Surrogate-model predictions

Crystal & Theory & Remark & Result \\
\hline
zinc selenide (100) (F-43m) with a lanthanum monoselenide (100) (Fm-3m) overlayer & estimated r2SCAN+rVV10 & this method failed a lab check: work of separation & separation work 1 J m-2 \\
cobalt(10-10) (P63/mmc) with a Pd2Ge(10-10) (P-62m) overlayer & estimated r2SCAN+rVV10 & - & separation work 3.3 J m-2 \\
yttrium fluoride (010) (Pnma) with a LaCuO3(11-20) (R-3c) overlayer & estimated r2SCAN+rVV10 & this method failed a lab check: work of separation & separation work 0.9 J m-2 \\
P-3m1 Ta2C(10-10) on P21/c TaON(100) & estimated r2SCAN+rVV10 & this method failed a lab check: work of separation & separation work 3.2 J m-2 \\
copper scandium oxide (11-22) (P63/mmc) with a cobalt aluminate (100) (Fd-3m) overlayer & estimated r2SCAN+rVV10 & - & separation work 2.8 J m-2 \\
Pm-3m LaZn(111) on Fm-3m Ag(111) & estimated r2SCAN+rVV10 & - & separation work 2 J m-2 \\
Fm-3m Ir(110) on Cmc21 BaMgF4(010) & estimated r2SCAN+rVV10 & this method failed a lab check: work of separation & separation work 0.6 J m-2 \\
calcium hydride chloride (001) (P4/nmm) with a V8N(100) (P42/mnm) overlayer & estimated r2SCAN+rVV10 & this method failed a lab check: work of separation & separation work 0.6 J m-2 \\
rubidium selenide (110) (Fm-3m) with a CoPt(100) (P4/mmm) overlayer & estimated r2SCAN+rVV10 & this method failed a lab check: work of separation & separation work 1.1 J m-2 \\
NbRu(101) (P4/mmm) with a NdCd(100) (Pm-3m) overlayer & estimated r2SCAN+rVV10 & - & separation work 3 J m-2 \\
SrMg(111) (Pm-3m) with a niobium carbide (100) (Fm-3m) overlayer & estimated r2SCAN+rVV10 & - & separation work 1.6 J m-2 \\
platinum(111) on a strontium fluoride (111) (fluorite structure) substrate & estimated r2SCAN+rVV10 & this method failed a lab check: a work of adhesion's change between two substrates & ideal work of separation (W_sep) 0.6 J m-2 \\
Cr(110) on C(110) (diamond structure) & estimated r2SCAN+rVV10 & this method failed its lab check & ideal work of separation (W_sep) 5.9 J m-2 \\
rubidium iodide (110) (Fm-3m) with a rubidium telluride (110) (Fm-3m) overlayer & estimated r2SCAN+rVV10 & - & separation work 0.3 J m-2 \\
copper(I) sulfide (101) (P43212) with a lead zirconate (100) (Pbam) overlayer & estimated r2SCAN+rVV10 & - & separation work 1 J m-2 \\
lanthanum(111) (Fm-3m) with a Zr5Si3(0001) (P63/mcm) overlayer & estimated r2SCAN+rVV10 & - & separation work 2.5 J m-2 \\
I-42d AgGaS2(101) on I4/mmm Rb2HgO2(001) & estimated r2SCAN+rVV10 & - & separation work 0.3 J m-2 \\
platinum silicide (011) (Pnma) with a tungsten diboride (0001) (P63/mmc) overlayer & estimated r2SCAN+rVV10 & - & separation work 4 J m-2 \\
aluminum(100) (Fm-3m) with a Pd20Te7(11-20) (R-3) overlayer & estimated r2SCAN+rVV10 & - & separation work 3.2 J m-2 \\
VIr3(100) (Pm-3m) with a radium(110) (Im-3m) overlayer & estimated r2SCAN+rVV10 & - & separation work 2.5 J m-2 \\
Pm-3m Ti3AlC(100) on P4/mmm CoPt(001) & estimated r2SCAN+rVV10 & - & separation work 4.8 J m-2 \\
bismuth scandate (010) (Cc) with a zirconium carbide (100) (Fm-3m) overlayer & estimated r2SCAN+rVV10 & this method failed a lab check: work of separation & separation work 1.8 J m-2 \\
praseodymium dihydride (111) (Fm-3m) with a Mo3Ga(111) (Pm-3n) overlayer & estimated r2SCAN+rVV10 & - & separation work 2.9 J m-2 \\
zirconium carbide (100) (Fm-3m) with an indium(110) (I4/mmm) overlayer & estimated r2SCAN+rVV10 & - & separation work 1.6 J m-2 \\